Machine-learning estimates, not calculations

| Compound | Space group | Case | Method | Result |
|---|---|---|---|---|
| In0.5Ga0.5As, with In and Ga in alternate (001) planes (the real alloy is mostly random) | - | interstitial Ti atoms carrying total charge +3 | ML-predicted HSE06 | migration barrier 1.29 eV |
| GaP | F-43m | Ge atom at an interstitial site carrying total charge +4, zinc-blende | ML-predicted r2SCAN | migration energy 1.94 eV |
| GeO2 | P42/mnm | interstitial Y diffusion, rutile, charge +3 | ML-estimated r2SCAN | migration barrier 1.02 eV |
| ZnO | P63mc | substitutional Mn on the Zn sublattice diffusing with a Zn vacancy [+3], wurtzite | ML-predicted HSE06 | migration barrier 2.07 eV |
| wurtzite AlN | - | +4 state of interstitial Ti atoms | ML-HSE06 | migration barrier 2.13 eV |
| Si3N4 | - | +3 state of interstitially diffusing Cr, β-phase | ML-predicted r2SCAN | long-range migration barrier 0.6 eV |
| germanium | - | Si on Ge moving with a neighbouring V_Ge with charge 0 | ML-predicted r2SCAN | long-range migration barrier 1.01 eV |
| Hf0.5Zr0.5O2 in hafnia's polar orthorhombic form, with Hf and Zr in alternate (001) planes | - | Cr interstitial in charge state +3 | surrogate r2SCAN | energy barrier for diffusion (excluding formation) 2.67 eV |